Task: estimate the ML-DFT-r2SCAN result for Cu3Co2 (space group R-3m).
Answer: plasma frequency 6.62 eV

Q: What does ML-DFT-r2SCAN give for Ta8MnB2Pd (space group R3)?
A: The bulk modulus is 222 GPa.

Task: estimate the ML-r2SCAN+rVV10 with HSE06 band edges result for monolayer arsenene on Au(111) (remark: this method failed a lab check).
Answer: electron barrier 0.71 eV

Task: estimate the ML-DFT-r2SCAN result for AmPdSr2O6 (space group P2_1/c).
Answer: energy of formation -2.37 eV/atom

Q: What does ML-r2SCAN+U+rVV10 give for a (101) slab of Y4PdO8 (space group Cmmm)?
A: The surface energy is 1.25 J/m2.

Task: estimate the ML-r2SCAN+rVV10 with HSE06 band edges result for Fm-3m Au(111) on Pnma LaAsTe(101) (remark: this method failed a lab check).
Answer: electron barrier 0.23 eV

Task: estimate the ML-DFT-HSE06 result for C12H16N6O2 (space group C2/c).
Answer: estimated band gap 4.28 eV

Q: What does ML-r2SCAN+rVV10 with HSE06 band edges give for R-3m B6O(10-11) on Fd-3m Si(111)?
A: The valence offset (film less substrate) is -1.03 eV.

Q: What does ML-r2SCAN+rVV10 give for CF3 (space group P-1)?
A: The bulk modulus is 11.3 GPa.

Q: What does ML-DFT-r2SCAN give for V4Cr15Ir2Rh12 (space group Pmmm)?
A: The energy of formation is -0.21 eV/atom.

Q: What does ML-r2SCAN+rVV10 with HSE06 band edges give for a cubic BaF2 (111)/cubic Si (100) heterostructure?
A: The valence offset (film less substrate) is -5.67 eV.

Q: What does ML-DFT-r2SCAN give for AuCu3 on ZnTe (001)?
A: The interface energy is 0.96 J/m².

Task: estimate the ML-r2SCAN with hybrid band edges result for a-Ta2O5 on a 4H-SiC substrate (remark: a learned potential made the glass; this method failed a lab check).
Answer: electron barrier 0.35 eV

Q: What does ML-r2SCAN+rVV10 give for melt-quenched amorphous Ge26P12Te53Se9 (remark: a learned potential made the glass)?
A: The density is 5.05 g/cm³.

Q: What does ML-r2SCAN+rVV10 give for Cd2Si2AsP3 (space group C2) (temperature: 300)?
A: The mean lattice thermal conductivity with one isotope of each element at 300 K by the Boltzmann equation in r2SCAN is 10.8 W/(m K).

Task: estimate the ML-r2SCAN+U result for Co2CuF8 (space group C2/m).
Answer: mean electron mass 11.5 m_e

Task: estimate the ML-DFT-r2SCAN result for Be2ZnBaF8 (space group C2/m).
Answer: bulk modulus 53 GPa

Q: What does ML-DFT-r2SCAN give for CoW/a-HfO2, with 4.5 O/nm² at the interface (remark: a learned potential made the glass)?
A: The unrelaxed work of separation is 2.90 J/m².

Task: estimate the ML-r2SCAN+rVV10 result for melt-quenched amorphous As40Te38Se22 (remark: a learned potential made the glass).
Answer: density 5.07 g/cm³

Task: estimate the ML-r2SCAN+rVV10 result for orthorhombic ZrGe (010) on a cubic Cu (100) substrate (remark: this method failed a lab check).
Answer: work of separation 2.67 J/m²

Task: estimate the ML-r2SCAN with hybrid band edges result for a-Si0.7Ti0.3O2 on a GaN substrate (remark: a learned potential made the glass; this method failed a lab check).
Answer: electron barrier 2.10 eV

Q: What does ML-DFT-HSE06 give for YP5O14 (space group C2/c)?
A: The estimated band gap is 7.63 eV.

Q: What does ML-r2SCAN with HSE06 band edges give for a N vacancy defect in TiBeN2 (space group Pna2_1) (remark: further charges may be stable)?
A: The transition level above valence band (0/-1) is 3.30 eV.

Q: What does ML-DFT-r2SCAN give for a (110) slab of VSr2Na2CsO6 (space group C2/c)?
A: The ionization energy is 3.19 eV.

Q: What does an ML model of a learned potential give for amorphous As48Mg42Y10 oxynitride with 36% N?
A: The density is 3.97 g/cm³.

Q: What does ML-DFT-r2SCAN give for Sc12Pd6In (space group Im-3)?
A: The shear modulus is 31.7 GPa.

Q: What does ML-DFT-r2SCAN give for BiLuO3 (space group C2/c)?
A: The static permittivity is 27.1.

Task: estimate the ML-r2SCAN with hybrid band edges result for amorphous N0.7Al0.3O2.2 on 4H-SiC (remark: a learned potential made the glass; this method failed a lab check).
Answer: electron barrier 1.82 eV

Q: What does ML-r2SCAN+D4 give for TcMo7Se16 (space group Cm)?
A: The bulk modulus is 47.0 GPa.

Task: estimate the ML-r2SCAN+rVV10 result for H11C10N5ClO3 (space group P-1).
Answer: energy of formation -0.17 eV/atom

Task: estimate the ML-r2SCAN+rVV10 result for rhombohedral RbSmO2 (0001) on a hexagonal Ti3Al (0001) substrate (remark: this method failed a lab check).
Answer: work of separation 0.34 J/m²

Task: estimate the ML-r2SCAN+rVV10 result for K9Na3Pu6Mg3Hg2Se23 (space group Cm).
Answer: mean electron mass 14.8 m_e